Estimated by a model fitted to DFT

Compound; Symmetry; Case; Functional; Remark; Result
Ga2O3; C2/m; interstitially diffusing Nb in charge state +5, β-phase; ML-predicted r2SCAN; -; energy barrier for diffusion (excluding formation) 1.61 eV
tetragonal SrTiO3; I4/mcm; Na on the Ti sublattice and an interstitial N atom side by side; ML-predicted HSE06; shallow levels aren't counted; transition level below conduction band (-2/-3) 1.29 eV
Al2O3; -; mobile interstitial Co [+1], θ-phase; estimated r2SCAN; -; energy barrier for diffusion (excluding formation) 0.29 eV
cubic InP; F-43m; single P atom replacing In adjacent to the Ti_In substitutional defect; ML-estimated HSE06; shallow levels aren't counted; +1/0 thermodynamic level below the CBM 0.21 eV
zinc-blende GaAs; F-43m; vacancy of Ga next to interstitial vanadium (V, which isn't a vacancy); surrogate HSE; -; binding energy (positive if they attract) (v_Ga(-1) + vanadium_i(+2) → v_Ga–vanadium_i(+1)) 1.9 eV
monoclinic HfO2; -; interstitial Cu next to interstitial N; ML-estimated HSE06; shallow levels aren't counted; +2/+1 charge-state transition energy above the VBM 2.17 eV
Rh; Fm-3m; F interstitial, fcc; estimated r2SCAN; -; activation energy for migration 0.72 eV
bixbyite Sc2O3; -; substitutional strontium on the scandium sublattice paired with a missing scandium atom; surrogate HSE06; shallow levels aren't counted; ε(-1/-2) − E_V 2.02 eV
HfZrO4; Pc; N on the O sublattice with one Sc atom in place of a host Zr atom as its nearest neighbour, an ordered alloy; ML-predicted HSE06; shallow levels aren't counted; energy of the +1/0 transition above the valence band top 2.07 eV
Si2N2O; Cmc21; Te at a site normally held by O next to substitutional Ti on the Si site; estimated HSE06; shallow levels aren't counted; transition level below conduction band (+1/0) 5.14 eV
diamond; -; Au_C-P_C complex; surrogate HSE06; -; binding energy (positive if they attract) (Au_C(-2) + P_C(0) → Au_C–P_C(-2)) 3.77 eV
TiN; -; N-site Ni with an adjacent N vacancy, rock-salt; surrogate r2SCAN; -; migration enthalpy 3.47 eV